Estimates, from a fitted model

# ML-estimated linear thermal expansion coefficient [10⁻⁶/K]; ML-estimated formation energy [eV/atom]; ML-estimated thermal conductivity [W/(m K)]
ZnNi2H6 [Fm-3m] is 18.2 -0.02 33
SbIn6Ce10 is 14.9 -0.62 1.0
TiIn3 is 15.6 -0.18 35
Mg2MnAl2Ir5 is 9.7 -0.61 41
Ti3Ge0.99Sn0.01C2 [P6_3/mmc] is 8.4 -0.9 35
La1.8Dy0.2NiO4.15 is 12.4 -3.0 2.3
AgZn2AsS4 is 9.5 -0.54 0.8
Ba5As3O12F is 14.8 -2.7 1.7
Ba3Cr3O13Pd is 15.2 -2.3 1.9
BeIn4S6Se is 9.7 -0.8 1.7
PbSn6Te10 is 17.9 -0.27 0.58
LuScO3 is 8.6 -3.9 3.3
K0.92Cs0.08I is 41.4 -1.7 1.7
LaSn2Ag is 15.9 -0.60 17
NdCTeO6 is 10.8 -2.1 2.8
ZnP2O4 is 13.5 -2.0 2.6
Ti3Si0.69Ge0.31C2 is 9.2 -0.9 34
SrLiP is 16.0 -1.1 3.5
Ag2HgSe2S6 is 17.3 -0.07 0.48
NbAu is 9.4 -0.16 44
K0.94Cs0.06NiF3 is 17.5 -2.6 4.9
Ni0.31Zn0.69O is 11.8 -1.6 7.7
Zn1.41Pt0.59 is 14.1 -0.43 52
NbMoSn is 8.4 -0.16 6.8